ML estimates for possibly hypothetical materials (not first-principles results):

Formula, Symmetry, System, Method, Remark, Result
amorphous Ga7Si9S40As44, -, -, an ML model of a learned potential, -, density 3.26 g/cc
MgY on diamond(110), -, -, ML-r2SCAN with HSE06 band edges, this method failed a lab check, n-type barrier height 4.32 eV
Ta3Al2C (110) (P4132)/Cu2MgSiS4 (110) (Pmn21) interface, -, -, ML-r2SCAN+rVV10 with HSE06 band edges, this method failed a lab check, n-type barrier height 1.71 eV
CdIr2S4, Fd-3m, interstitial Zn, "an ML model of the study of a defect (r2SCAN, against HSE06's band edges)", further charges may be stable, "energy of formation of the defect with the Fermi energy at the gap centre, in the growth limit that favours it 3.08 eV"